Machine-learning estimates, not calculations

Task: estimate the ML-predicted HSE06 result for Cd on Ga's site next to N on O's site in β-Ga2O3 (C2/m).
Answer: E_bind (positive = bound) for Fermi level at the host's own trapped hole's level 0.96 eV

Q: What does ML-HSE06 give for a pair made of the Al self-interstitial and an O vacancy defect (Al_i–Vac_O) in corundum (aluminium oxide) (remark: shallow levels aren't counted)?
A: The charge-state transition level (-1/0) referenced to the VBM is 7.27 eV.

Task: estimate the ML-HSE06 result for Be on B's site next to P on B's site in BN (F-43m) (remark: shallow levels aren't counted).
Answer: charge-state transition level (-1/+1) referenced to the VBM 4.94 eV

Task: estimate the ML-predicted HSE06 result for a pair made of Li in an interstitial position and Be in an interstitial position (Li_i–Be_i) in m-hafnium dioxide.
Answer: E_bind (positive = bound) for neutral defects 0.47 eV

Task: estimate the estimated HSE06 result for a pair made of Sn substituting for In and Cu substituting for In (Sn_In–Cu_In) in zinc-blende indium(III) phosphide.
Answer: E_bind (positive = bound) for neutral defects 1.47 eV

Task: estimate the surrogate HSE06 result for a pair made of a Zn vacancy defect and B substituting for Ga (Vac_Zn–B_Ga) in IGZO (P2/m) (ordered alloy).
Answer: E_bind (positive = bound) for (B_Ga-Vac_Zn)^{-2} formed from B_Ga^{0} + Vac_Zn^{-2} 0.25 eV

Q: What does ML-HSE06 give for a pair made of In substituting for C and Ge substituting for C (In_C–Ge_C) in 4H-silicon carbide (remark: shallow levels aren't counted)?
A: The charge-state transition level (0/+1) referenced to the VBM is 1.2 eV.

Task: estimate the ML-estimated HSE06 result for migration of the Lu interstitial in zinc-blende ZnSe (F-43m) (q = +1).
Answer: migration barrier 1.23 eV

Q: What does surrogate HSE06 give for a pair made of P substituting for O and Al substituting for Zr (P_O–Al_Zr) in monoclinic zirconium oxide (P21/c)?
A: The E_bind (positive = bound) for (Al_Zr-P_O)^{+4} formed from Al_Zr^{-1} + P_O^{+5} is 3.46 eV.

Q: What does ML-HSE06 give for a pair made of Ge substituting for Mo and F substituting for S (Ge_Mo–F_S) in molybdenite (molybdenum(IV) sulfide) (P63/mmc) (remark: shallow levels aren't counted)?
A: The charge-state transition level (-1/0) referenced to the VBM is 0.31 eV.

Task: estimate the estimated HSE06 result for a pair made of Mn substituting for Al and In substituting for Al (Mn_Al–In_Al) in rhombohedral perovskite lanthanum aluminum oxide (remark: shallow levels aren't counted).
Answer: charge-state transition level (0/+1) referenced to the VBM 1.79 eV

Q: What does ML-HSE06 give for a pair made of Be in an interstitial position and Te substituting for N (Be_i–Te_N) in hexagonal gallium(III) nitride?
A: The E_bind (positive = bound) for neutral defects is -0.11 eV.